Properties predicted by machine learning for materials that may not exist (not calculations)

According to ML-r²SCAN+rVV10, neodymium yttrium scandium antimonide (Nd2YScSb4) [P2/m] has a bare plasma frequency ω_pl of 2.06 eV.
According to ML-r2SCAN, cobalt copper germanide (Co2CuGe2) [Pmma] has a bare plasma frequency ω_pl of 4.20 eV.
At the ML-r2SCAN level, yttrium platinum phosphide (YPtP) [P213] shows a bare plasma frequency ω_pl of 1.87 eV.
At the ML-r2SCAN level, Mn2PdZn3 [P4/mmm] shows a bare plasma frequency ω_pl of 4.77 eV.
According to ML-r2SCAN, the Mg-Au-Ga compound MgAuGa2 [P-3m1] has a bare plasma frequency ω_pl of 6.91 eV.
According to ML-r2SCAN, the Ta-Ca compound TaCa [Cmme] has a bare plasma frequency ω_pl of 3.42 eV.
At the ML-r2SCAN level, the Pd-Pt-Cu compound Pd4Pt2Cu3 [C2/m] shows a bare plasma frequency ω_pl of 4.17 eV.
At the ML-r2SCAN level, Pd7MoSnV3Zr2 [I222] shows a bare plasma frequency ω_pl of 2.35 eV.
According to ML-r2SCAN, Sr7Ca3Mg2In5 [C2/m] has a bare plasma frequency ω_pl of 1.87 eV.
According to ML-r2SCAN, VPCd4 [Immm] has a bare plasma frequency ω_pl of 3.06 eV.
According to ML-r2SCAN, the Ta-Ti-Nb-Ir compound Ta2Ti40Nb10Ir3 [P63/mmc] has a bare plasma frequency ω_pl of 1.72 eV.
According to ML-r2SCAN, the Hf-Co-Cu-Ir compound Hf32CoCu8Ir7 [R-3m] has a bare plasma frequency ω_pl of 1.93 eV.
According to ML-r²SCAN+U, barium niobium vanadium oxide (BaNbV2O8) [C2/m] has a bare plasma frequency ω_pl of 1.18 eV.
At the ML-r²SCAN+rVV10 level, the Ba-Sr-Bi compound BaSr2Bi6 [P-4b2] shows a bare plasma frequency ω_pl of 3.66 eV.
At the ML-r2SCAN level, ScMg4Ga5 [P4/mmm] shows a bare plasma frequency ω_pl of 7.02 eV.
At the ML-r2SCAN level, the Ta-Li-Zn-In compound TaLiZnIn [Pmmm] shows a bare plasma frequency ω_pl of 4.67 eV.